Wherever a method is named below, the value is a machine-learned estimate of what it would give, not a calculation or measurement. Some random noise has been added.

Based on ML-predicted HSE06, the binding energy (energy released when two neutral defects form a neutral pair) for the Co_Ge substitutional defect in the first coordination shell of substitutional Li on the Ge site in Ge is estimated at 0.6 eV.
The ML-predicted HSE06 prediction for the capture energy (drop in energy on adding one neutral interstitial to the neutral cluster) of one Ni atom in an interstitial position bound to the dopant-decorated vacancy B2V in Si is 3.1 eV.
Checked the ML-predicted HSE06 sequential binding energy (energy with which the preformed neutral cluster holds one further neutral interstitial) for a single C3V defect in Si (Fd-3m) with the Ru_i defect attached and got about 2.5 eV.
In ML-predicted HSE06, the pair stabilization energy (energy saved by combining two neutral defects into a neutral complex) associated with a pair of adjacent defects in Al2O3 (R-3c) comprising the Te-on-O substitution and Sb substituting for Al is 0.9 eV.
At the ML-predicted HSE06 level, the complex binding energy (sum of the two neutral formation energies minus that of the neutral pair) for a complex of the B interstitial and an interstitial Cu atom at nearest-neighbour separation in TiO2 (P42/mnm) is -0.1 eV.
Based on ML-predicted HSE06, the complex binding energy (sum of the two neutral formation energies minus that of the neutral pair) for a complex of interstitial C and substitutional Ta on the Be site at nearest-neighbour separation in BeO (P63mc) is estimated at 4.65 eV.
Based on ML-predicted r2SCAN+rVV10, the interfacial work of separation (both surfaces relaxed, impurity retained by the one that binds it more strongly) for Ti-ended Ti2AlN(0001) (211 MAX structure) covered first with Cl at 3.9 atoms per nm² and then with Ta(110) (remark: this method has passed no lab check, and failed one on pairs that react) is estimated at 2.12 J/m².
Q: What is the ML-predicted r2SCAN relaxed interfacial work of separation for the interface between Cu3Au(111) and Al-ended Ti2AlN(0001) (211 MAX structure) containing B impurities at 2.0e14 cm⁻² (remark: not checked against measurements)? A: 2.7 J/m².
Next is Bi at a site normally held by O with an extra Zr atom between lattice sites as its nearest neighbour in monoclinic ZrO2, where ML-predicted HSE06 puts the neutral-pair binding energy at 2.08 eV.
System: a complex of Ag occupying one Si site and Nb on the Zr sublattice at nearest-neighbour separation in zircon, ZrSiO4; functional: ML-predicted HSE06; neutral-pair binding energy: 4.8 eV.
We consider the Al(001)/MgO(001) (rock salt structure) boundary decorated with 5.1e14 atoms/cm² of N (remark: this method failed a lab check: a work of adhesion's change between two substrates), for which the ML-predicted r2SCAN+rVV10 relaxed separation work (lower of the values for leaving the impurity on the film or on the substrate) is 1.0 J/m².
With exchange and correlation described by ML-predicted HSE06, the total binding energy (fully separated minus clustered, neutral charge states throughout) for a vacancy decorated with two Be and one Al on adjacent substitutional sites in silicon is 4.4 eV.
Note on the Te-on-Ge substitution in the interfacial region of LaSi/Ge(110) (remark: an idealized interface): dopant segregation energy with ML-predicted r2SCAN is -2.7 eV.
The table lists the ML-predicted HSE06 binding energy (drop in energy from two distant neutral defects to one neutral pair) for a complex of the Sr-on-Si substitution and the Cr_i defect at nearest-neighbour separation in silicon as 2.98 eV.
For an extra Zr atom between lattice sites at the interface that Si(111) forms with Ir2Si (remark: an idealized interface), the ML-predicted r2SCAN bulk-to-interface segregation energy is -4.05 eV.
ML-predicted HSE06 | the first-neighbour pair formed by a vacant As site and an extra Ag atom between lattice sites in zinc-blende BAs | binding energy (cost of moving the two defects far apart, all species neutral) | about 5.5 eV
The ML-predicted r2SCAN+rVV10 separation energy per unit area (after relaxation, impurity kept on the side that minimizes the energy) for a film of CuAu(101) on WSi2(101) (molybdenum disilicide structure) with 6.5 O atoms per square nanometre at the interface (remark: this method has passed no lab check, and failed one on pairs that react) is 1.5 J/m2.
